Rough figures, taken from calculations and perturbed at random.

Note on the H-Pt pair (Hᵢ–Pt_{Si}) in diamond cubic Si (Fd3̄m): binding energy ((Pt_{Si}–Hᵢ) (q = 0) from Pt_{Si} (q = -1) + Hᵢ (q = +1), energy released on pairing) with approximate HSE06 hybrid DFT is 1.65 eV.
Method: approximate r2SCAN meta-GGA; property: (1+/0) thermodynamic transition level above the valence band edge; structure: the S-Au pair (S_{Si}–Au_{Si}) in Si-I; value: 0.6 eV.
For a system consisting of Fm-3m MgO(100) on Pnma Ca2Si(100), the approximate r²SCAN+rVV10 work of separation W_sep is 1.09 J/m^2.
What does approximate r2SCAN meta-GGA give for the minimum computed energy of the pair at 4.78 Å relative to the pair at its shortest separation (total charge +3) of the vacancy-Hf pair (Va_{O}–Hf_{In}) in cubic In₂O₃? about -0.30 eV.
Our approximate r2SCAN meta-GGA estimate of the migration barrier along [0 1 0] for interstitial P diffusion in YF₃ (Pnma, orthorhombic, q = -1) is 0.97 eV.
When C incorporated on Ge or Si sites at the boundary between the Si₀.₇₅Ge₀.₂₅ layer and the underlying Si(001) (0.42×10¹⁴ per cm²) (remark: the alloy is an ordered stand-in) is treated with approximate r2SCAN meta-GGA, the solute segregation energy ΔE_seg referenced to a bulk-like site in Si is -0.06 eV.
Approximate HSE06 hybrid DFT | the vacancy-F pair (Va_{Zr}–F_{O}) in zircon (ZrSiO₄) | metastable (1-/2-) thermodynamic transition level below the conduction band edge | 5.0 eV
Here the binding energy (neutral defects, energy released on pairing) for B on Ga's site next to Cd on Ga's site in wurtzite GaN (P63mc) is given by approximate HSE06 hybrid DFT as about 0.69 eV.
For Zn migration by the interstitial mechanism in SiO2 (P3221, α-quartz, charge 0), we find the approximate r2SCAN meta-GGA E_m (3D, upper bound) to be about 0.48 eV.
For the vacancy-Ag pair (Va_{Zn}–Ag_{Zn}) in zincblende ZnS (F4̄3m) (remark: Ag_Zn–v_Zn can rearrange into a lower defect), the binding energy ((Ag_{Zn}–Va_{Zn}) (q = -1) from Ag_{Zn} (q = -1) + Va_{Zn} (q = 0), energy released on pairing) expected from approximate r2SCAN meta-GGA is about 0.6 eV.
Method: approximate r2SCAN meta-GGA; property: highest saddle-point energy for solute jumps; structure: vacancy-mediated Al diffusion on the Zn sublattice in ZnSe (F4̄3m, zinc-blende, q = -1); value: 1.62 eV.
If approximate r²SCAN with HSE06 band edges is used for the N-terminated diamond(110)–ZrSi₂ interface (remark: this method failed its lab check), the resulting Φ_Bp is about 3.06 eV.
The predicted 3D migration barrier for Zr migration by the interstitial mechanism in LaAlO3 (R-3c, rhombohedral, charge +2, unpaired electrons: 2) (remark: In HSE06 the form with 0 unpaired electrons is 0.20 eV lower, and its own barrier is 2.22 eV), using approximate HSE06 hybrid DFT, is about 0.8 eV.
In the approximate r2SCAN meta-GGA description of the InAs/GaSb(001) heterojunction, the conduction band step from GaSb to InAs is about -0.80 eV.
